These calculated values have been blurred a little, so none is exact.

We consider substitutional S on the Ge site at the GaAs/Ge(001) interface (1.55×10¹⁴ cm⁻²), for which the approximate r2SCAN meta-GGA segregation energy relative to bulk germanium is -0.6 eV.
For the ΔSBH for electrons of Al for Si in plane 4 (site 4, with 4 Si as neighbours) at a contact of amorphous Ti0.50Si0.50 on Si, sample 9, approximate HSE06 with spin–orbit coupling yields 0.88 eV.
The value we adopt for the approximate HSE06 hybrid DFT E$_{bind}$ (energy released on pairing) for neutral pair from neutral constituents of Ga on Si's site next to interstitial Co in diamond cubic Si (Fd-3m) is about 1.54 eV.
For Bi substituting for P at the In$_{0.5}$Al$_{0.5}$P/In$_{0.5}$Ga$_{0.5}$P(001) heterointerface (1.55×10¹⁴ cm⁻²), the change in band lineup (In$_{0.5}$Al$_{0.5}$P minus In$_{0.5}$Ga$_{0.5}$P) expected from approximate HSE06 hybrid DFT is about 0.0 eV.
Next is Ga incorporated on Ge or Si sites at the boundary between the Si$_{0.5}$Ge$_{0.5}$ layer and the underlying Si(110) (1.19×10¹⁴ cm⁻²) (remark: the alloy is an ordered stand-in), where approximate r2SCAN meta-GGA puts the segregation energy E$_{seg}$ from the Si$_{0.5}$Ge$_{0.5}$ interior at 0.1 eV.
Evaluating the CBO (KTa$_{0.75}$Nb$_{0.25}$O$_3$ − LaGa$_{0.5}$Sc$_{0.5}$O$_3$) for a LaSc$_{0.5}$Ga$_{0.5}$O$_3$/KNb$_{0.25}$Ta$_{0.75}$O$_3$ heterostructure, pseudomorphic on SrTiO$_3$(001) (remark: this method failed a lab check: barrier for electrons) with approximate dielectric-dependent hybrid with spin–orbit coupling gives about -3.3 eV.
In the case of diffusion of silicon-site tellurium via silicon vacancies in 3C-silicon carbide (F$\bar{4}$3m, cubic, 1+ charge state, unpaired electrons: 1), the barrier to long-range migration in three dimensions from approximate r2SCAN meta-GGA is 6.38 eV.
For Ta on Hf's site next to Zr on Hf's site in monoclinic HfO2 (P21/c), we find the approximate r2SCAN meta-GGA relative energy of the most stable configuration found at 4.54 Å separation (q = +1, closest pair set to zero) to be about 0.13 eV.
The approximate HSE06 hybrid DFT result for the charge-state transition level (+/−) referenced to the VBM of C on O's site next to interstitial H in β-Ga2O3 (C2/m) is about 2.6 eV.
Checked the approximate r2SCAN+rVV10 with HSE06 band edges CBO (Bi$_2$Te$_2$Se − CuPN$_2$) for tetragonal CuPN$_2$(100) with a rhombohedral Bi$_2$Te$_2$Se(0001) overlayer and got -2.64 eV.
Approximate HSE06 hybrid DFT charge-state transition level (+/0) referenced to the VBM for a vacancy of Ga next to a vacancy of P in zinc-blende GaP (F-43m): about 0.28 eV.
When the (Si$_{\mathrm{Ga}}$ + F$_{\mathrm{O}}$) complex in beta-gallium(III) oxide is treated with approximate r2SCAN meta-GGA, the relative energy of the most stable configuration found at 3.3 Å separation (q = +2, closest pair set to zero) is about -0.40 eV.
Approximate r2SCAN+rVV10 with HSE06 band edges | orthorhombic Ag$_2$SO$_4$(111) with a cubic KI(100) overlayer | VBO (KI − Ag$_2$SO$_4$) | 0.6 eV
Based on approximate HSE06 hybrid DFT, the E$_{bind}$ (energy released on pairing) for Li$_{\mathrm{Ga}}^{0}$ + Ti$_{\mathrm{Ga}}^{+}$ → (Li$_{\mathrm{Ga}}$-Ti$_{\mathrm{Ga}}$)$^{+}$ for the (Ti$_{\mathrm{Ga}}$ + Li$_{\mathrm{Ga}}$) complex in β-gallium(III) oxide (C2/m, monoclinic) is estimated at 0.61 eV.
As for TiCu on Si(001) (remark: this method failed its lab check), the n-type barrier height with approximate r2SCAN with HSE06 band edges comes out at about 0.65 eV.
Using approximate r2SCAN meta-GGA, we find that the barrier to long-range migration in three dimensions for argon hopping between interstitial positions in wurtzite beryllia (P6$_3$mc, hexagonal, neutral charge state) is about 1.4 eV.
Checked the approximate r2SCAN meta-GGA E$_{form}$(vacancy) for diffusion of molybdenum-site ruthenium via molybdenum vacancies in molybdenum and got about 3.0 eV.
The approximate HSE06 hybrid DFT number for the highest saddle-point energy for solute jumps of Si migration by the vacancy mechanism in In2O3 (Ia-3, bixbyite, on In's site, paired with a vacancy of In, charge -2) is about 1.85 eV.
